Source of all values: a machine-learned model estimating the named method's output, not calculations or measurements. Some random noise has been added.

ML-predicted HSE06 | a dopant-vacancy complex of composition Ga4V in Si (Fd-3m) after capturing an interstitial Ru atom | neutral-interstitial binding energy | 2.2 eV
For a system consisting of the Bi-on-Si substitution located at the Si(110)/ScRh3 boundary (remark: an idealized interface), the ML-predicted r2SCAN segregation energy (dopant energy at the best interface site minus that inside the semiconductor) is -1.0 eV.
System: the Ge-on-Si substitution at the junction of Cr3Si and Si(001) (remark: an idealized interface); functional: ML-predicted r2SCAN; segregation energy (dopant energy at the best interface site minus that inside the semiconductor): 0.2 eV.
Going by ML-predicted r2SCAN, the bulk-to-interface transfer energy (dopant energy at the best interface site minus that in the semiconductor) for the O_i defect at the Nb3Ge/Ge(111) interface (remark: an idealized interface) should be -1.3 eV.
In ML-predicted r2SCAN+rVV10, the impurity-modified work of separation associated with the Sb(0001)/TaN-ended Ta2N(-12-11) (ε-Fe2N structure) interface after the addition of 9.8 N atoms per square nanometre (remark: this method has passed no lab check, and failed one on pairs that react) is about 0.33 J/m².
The short answer is that the ML-predicted HSE06 pairing energy (isolated neutral defects minus neutral pair, positive if bound) for vanadium on the Al sublattice with Ni on the La sublattice as its nearest neighbour in LaAlO3 is 1.33 eV.
For a system consisting of the F interstitial paired with one Ga atom in place of a host Ge atom at nearest-neighbour distance in SiGe, ordered as zinc blende (the real alloy is random), the ML-predicted HSE06 pair dissociation energy (energy needed to split the neutral pair into isolated neutral defects) is about 1.1 eV.
For an interstitial Nb atom at the interface between CoSi2 and Ge(111) (remark: an idealized interface), ML-predicted r2SCAN gives the interfacial segregation energy as -3.16 eV.
Evaluating the work of separation for Si-ended La2SiO5(010) (X1 oxyorthosilicate structure) coated with Rh(111), with Cl at an areal density of 11.3 nm^-2 at the boundary (remark: not checked against measurements) with ML-predicted r2SCAN gives about 0.6 J/m2.
For a film of Sb(0001) on TaSi2(10-11) (C40 structure) with a sheet density of 1.3e15 C atoms per cm² at the interface (remark: not checked against measurements), the ML-predicted r2SCAN relaxed separation work is 0.19 J/m².
What does ML-predicted r2SCAN+rVV10 give for the relaxed work of separation (impurity left on the energetically preferred surface) of an interface holding a sheet density of 3.0e14 S atoms per cm² between TiAl(101) and CaF2(111) (fluorite structure) (remark: this method failed a lab check: a work of adhesion's change between two substrates)? 0.47 J/m².
For Se on a host lattice site at the Zn/Si(001) interface (remark: an idealized interface), the ML-predicted r2SCAN bulk-to-interface transfer energy (dopant energy at the best interface site minus that in the semiconductor) is about -2.07 eV.
For a system consisting of Co at an interstitial site as a nearest neighbour of the Ba_Sn substitutional defect in SnO, the ML-predicted HSE06 binding energy (energy released when two neutral defects form a neutral pair) is about 0.4 eV.
We report the ML-predicted HSE06 neutral-state binding energy for an interstitial Ni atom captured by a vacancy left by a missing F atom in CaF2 (Fm-3m) as about 1.37 eV.
The predicted defect-pair binding energy (all species neutral, positive for attraction) for a single Si atom replacing O immediately neighbouring interstitial Li in fluorite CeO2, using ML-predicted HSE06, is about 1.6 eV.
Density functional theory with ML-predicted HSE06 puts the stepwise interstitial binding energy for Si containing Cu at an interstitial site attached to a complex of one vacancy and three C on adjoining lattice sites (remark: all defects neutral) at 3.55 eV.
